A fitted model's guesses for materials that may not exist (not first-principles results)

formula, method, remark, result
Pnma tin monosulfide (100)/P4/nmm Ba₂OTe(001) heterojunction, ML-r²SCAN+rVV10 with HSE06 band edges, -, ΔEv (SnS relative to Ba₂OTe) 0.4 eV
C2/c zinc metasilicate (100)/P2₁ ditellurium pentoxide (001) heterojunction, ML-r²SCAN+rVV10 with HSE06 band edges, -, ΔEv (ZnSiO₃ relative to Te₂O₅) 0.3 eV
Fm-3m lithium fluoride (100)/Pnma yttrium scandate (001) heterojunction, ML-r²SCAN+rVV10 with HSE06 band edges, -, ΔEv (LiF relative to YScO₃) -3.8 eV
Fm-3m CdF2(110) on P21/c Ca3WO6(010), ML-r²SCAN+rVV10 with HSE06 band edges, -, ΔEv (CdF₂ relative to Ca₃WO₆) -2.5 eV
P63mc GaN(11-20) on P4/nmm BaHfN2(001), ML-r²SCAN+rVV10 with HSE06 band edges, -, ΔEv (GaN relative to BaHfN₂) -0.1 eV
I4/mmm strontium peroxide (001)/P4/nmm barium hydride bromide (001) heterojunction, ML-r²SCAN+rVV10 with HSE06 band edges, -, ΔEv (SrO₂ relative to BaHBr) -0.1 eV
C2/c YNbO4(010) on P21/c TaON(100), ML-r²SCAN+rVV10 with HSE06 band edges, -, ΔEv (YNbO₄ relative to TaON) -1.6 eV
R-3m KDyS₂(10-14)/R-3c alumina(11-23) heterojunction, ML-r²SCAN+rVV10 with HSE06 band edges, 4f levels left out, ΔEv (KDyS₂ relative to Al₂O₃) 2.1 eV
Fm-3m barium fluoride (110)/I-42m Zr₃GeO₈(001) heterojunction, ML-r²SCAN+rVV10 with HSE06 band edges, -, ΔEv (BaF₂ relative to Zr₃GeO₈) -1.7 eV
"Fd-3m carbon(100)/Cmcm thallium iodide (111) heterojunction, coincidence cell 3", ML-r²SCAN+rVV10 with HSE06 band edges, -, ΔEv (C relative to TlI) -0.5 eV
I4₁/a calcium molybdate (001)/Ibam silicon diselenide (010) heterojunction, ML-r²SCAN+rVV10 with HSE06 band edges, -, ΔEv (CaMoO₄ relative to SiSe₂) -2.0 eV
Pa-3 SrN₂O₆(111)/P4₂/mnm tin dioxide (100) heterojunction, ML-r²SCAN+rVV10 with HSE06 band edges, -, ΔEv (SrN₂O₆ relative to SnO₂) -0.8 eV
"P2₁2₁2₁ silver metagermanate (001)/Fm-3m xenon(111) heterojunction, coincidence cell 3", ML-r²SCAN+rVV10 with HSE06 band edges, -, ΔEv (Ag₂GeO₃ relative to Xe) 2.2 eV
I4/mmm Rb2HgO2(001) on P21/m TiS3(001), ML-r²SCAN+rVV10 with HSE06 band edges, -, ΔEv (Rb₂HgO₂ relative to TiS₃) 0.2 eV
I-42d AgAlTe2(101) on P42/mnm SnO2(100), ML-r²SCAN+rVV10 with HSE06 band edges, -, ΔEv (AgAlTe₂ relative to SnO₂) 3.1 eV
"Pm-3m SrTiO3(110) on Fm-3m AgCl(110), fit 3", ML-r²SCAN+rVV10 with HSE06 band edges, -, ΔEv (SrTiO₃ relative to AgCl) -0.4 eV
Cmc2₁ Ge₂ON₂(010)/Cmcm tantalum(V) nitride (001) heterojunction, ML-r²SCAN+rVV10 with HSE06 band edges, -, ΔEv (Ge₂ON₂ relative to Ta₃N₅) -1.0 eV
Fm-3m yttrium nitride (100)/Fd-3m silicon(110) heterojunction, ML-r²SCAN+rVV10 with HSE06 band edges, -, ΔEv (YN relative to Si) -0.6 eV
R-3m silver indium oxide (01-12)/F-43m ZrCoBi(100) heterojunction, ML-r²SCAN+rVV10 with HSE06 band edges, -, ΔEv (AgInO₂ relative to ZrCoBi) -1.3 eV
Fm-3m sodium bromide (110)/I4₁/amd calcium chromate (100) heterojunction, ML-r²SCAN+rVV10 with HSE06 band edges, -, ΔEv (NaBr relative to CaCrO₄) 1.4 eV
Cmce BaB₂Se₆(001)/I-42d copper indium sulfide (101) heterojunction, ML-r²SCAN+rVV10 with HSE06 band edges, -, ΔEv (BaB₂Se₆ relative to CuInS₂) -0.6 eV
R-3c alumina(01-12)/Cmcm CaPtO₃(110) heterojunction, ML-r²SCAN+rVV10 with HSE06 band edges, -, ΔEv (Al₂O₃ relative to CaPtO₃) -1.6 eV
Amm2 barium titanate (100)/P6₃/mmc tungsten disulfide (0001) heterojunction, ML-r²SCAN+rVV10 with HSE06 band edges, -, ΔEv (BaTiO₃ relative to WS₂) -1.6 eV
P6₃mc cadmium bromide (0001)/P6₃/mmc InGaO₃(0001) heterojunction, ML-r²SCAN+rVV10 with HSE06 band edges, -, ΔEv (CdBr₂ relative to InGaO₃) 0.1 eV
"P-3m1 MgBr2(0001) on Fd-3m Ge(111), fit 3", ML-r²SCAN+rVV10 with HSE06 band edges, -, ΔEv (MgBr₂ relative to Ge) -3.3 eV
Pnna GeAsSe(001)/Fm-3m neodymium nitride (100) heterojunction, ML-r²SCAN+rVV10 with HSE06 band edges, 4f levels left out, ΔEv (GeAsSe relative to NdN) -1.4 eV
"Fm-3m sodium chloride (100)/I-42d copper indium sulfide (101) heterojunction, coincidence cell 2", ML-r²SCAN+rVV10 with HSE06 band edges, -, ΔEv (NaCl relative to CuInS₂) -2.6 eV
I-42d CuGaS2(110) on Fd-3m C(100), ML-r²SCAN+rVV10 with HSE06 band edges, -, ΔEv (CuGaS₂ relative to C) -0.2 eV
Fm-3m CaTe(100) on P-3m1 Nd2O2Se(01-11), ML-r²SCAN+rVV10 with HSE06 band edges, 4f levels left out, ΔEv (CaTe relative to Nd₂O₂Se) 0.9 eV
"C2/m manganese phosphorus trisulfide (001)/Fd-3m silicon(100) heterojunction, coincidence cell 2", ML-r²SCAN+rVV10 with HSE06 band edges, -, ΔEv (MnPS₃ relative to Si) -1.5 eV
P2₁2₁2₁ barium germanate (001)/C2/c lithium orthotantalate (001) heterojunction, ML-r²SCAN+rVV10 with HSE06 band edges, -, ΔEv (BaGeO₃ relative to Li₃TaO₄) -0.4 eV
"P3₁21 germanium dioxide (10-10)/Pna2₁ cadmium diphosphide (110) heterojunction, coincidence cell 2", ML-r²SCAN+rVV10 with HSE06 band edges, -, ΔEv (GeO₂ relative to CdP₂) -3.0 eV